{"compound": "Ni4Zn3Si", "space_group": "Im-3m", "system": "neutral Ni-site vacancy (V(Ni)), Ni-rich conditions", "method": "ML-DFT (r2SCAN)", "formation energy [eV]": 0.7}
{"compound": "CuBa2AlSe4", "space_group": "I-4", "system": "neutral Se vacancy, Se-rich", "method": "ML-DFT (r2SCAN)", "formation energy [eV]": 3.5}
{"compound": "Cd5Nb5O17", "space_group": "Pnnm", "system": "neutral O-site vacancy (V(O)), O-rich conditions", "method": "ML-DFT (r2SCAN)", "formation energy [eV]": 3.5}
{"compound": "AlTi2N2", "space_group": "Immm", "system": "neutral N-site vacancy (V(N)), N-rich conditions", "method": "ML-DFT (r2SCAN)", "formation energy [eV]": 3.5}
{"compound": "RbBa3Mo4O12", "space_group": "Im-3m", "system": "neutral O-site vacancy (V(O)), O-rich conditions", "method": "ML-DFT (r2SCAN)", "formation energy [eV]": 5.6}
{"compound": "Lu3AlS6", "space_group": "Ia-3", "system": "neutral S vacancy, S-rich", "method": "ML-r²SCAN+rVV10", "formation energy [eV]": 3.8}
{"compound": "Ni2MoO6", "space_group": "P6_322", "system": "neutral Mo-site vacancy (V(Mo)), Mo-rich conditions", "method": "ML-r²SCAN+U", "formation energy [eV]": 10.8}
{"compound": "HfNbZn6", "space_group": "P4/mmm", "system": "neutral Hf-site vacancy (V(Hf)), Hf-rich conditions", "method": "ML-DFT (r2SCAN)", "formation energy [eV]": 2.4}
{"compound": "Sr2PdMoO6", "space_group": "P2_1/c", "system": "neutral O-site vacancy (V(O)), O-rich conditions", "method": "ML-r²SCAN+U", "formation energy [eV]": 3.5}
{"compound": "Ga3O4", "space_group": "P2/m", "system": "neutral O-site vacancy (V(O)), O-rich conditions", "method": "ML-DFT (r2SCAN)", "formation energy [eV]": 4.1}
{"compound": "SrSe (strontium selenide)", "space_group": "Fm-3m", "system": "neutral Se-site vacancy (V(Se)), Se-rich conditions", "method": "ML-r²SCAN+rVV10", "formation energy [eV]": 5.3}
{"compound": "ZrTaGe2Sb2", "space_group": "P4mm", "system": "neutral Ta vacancy, Ta-rich", "method": "ML-DFT (r2SCAN)", "formation energy [eV]": 2.7}